{"compound": "FeCr4Sc4BaO13", "space_group": "#83", "system": "(110) slab", "method": "ML-r²SCAN", "surface formation energy [J m⁻²]": 1.38}
{"compound": "AlMgLiSi2B11", "space_group": "#36", "method": "ML-r²SCAN", "shear elastic modulus [GPa]": 125}
{"compound": "TiPtSc2K2O8", "space_group": "#4", "method": "ML-PBEsol", "shear elastic modulus [GPa]": 43.0}
{"compound": "film of crystalline NbTiN2 on a-SiO2", "method": "ML-r²SCAN", "remark": "a learned potential made the glass; this method failed a lab check", "metal gate effective work function [eV]": 3.53}
{"compound": "GaSb(110) (F-43m) with a Mo(110) (Im-3m) overlayer", "method": "ML-r2SCAN+rVV10 with HSE06 band edges", "remark": "this method failed a lab check", "Φ_Bn [eV]": 0.28}
{"compound": "HfPt2Pd", "space_group": "P4/mmm", "method": "ML-r²SCAN", "plasma frequency ω_p [eV]": 2.46}
{"compound": "Cu9Al4Sr2Ba3", "space_group": "#194", "system": "(20-21) slab", "method": "ML-PBEsol", "surface formation energy [J m⁻²]": 0.79}
{"compound": "AlY7O12", "space_group": "#15", "system": "(100) slab", "method": "ML-r²SCAN", "surface formation energy [J m⁻²]": 1.30}